Machine-learning estimates, not calculations

ZB gallium arsenide, complex formed by a C atom occupying a Ga lattice site and a La atom occupying a Ga lattice site; ML-HSE06; association energy for Fermi level at the valence band maximum (positive if bound): 0.53 eV
wurtzite AlN (P63mc), Ta on Al's site next to interstitial N; estimated HSE06; association energy for Ta_Al^0 + N_i^-3 ⇌ (Ta_Al–N_i)^-3 (positive if bound): 1.9 eV
corundum (alumina), complex formed by a S atom occupying an O lattice site and an interstitial Cr atom; ML-estimated HSE06; association energy for S_O^0 + Cr_i^+1 ⇌ (S_O–Cr_i)^+1 (positive if bound): 0.38 eV
ferroelectric orthorhombic hafnium oxide, complex formed by a Lu atom occupying a Hf lattice site and a Si atom occupying a Hf lattice site; ML-predicted HSE06; association energy for neutral defects (positive if bound): 0.79 eV
monoclinic zirconia, complex formed by a Sb atom occupying a Zr lattice site and the O vacancy; ML-estimated HSE06; association energy for neutral defects (positive if bound): 2.02 eV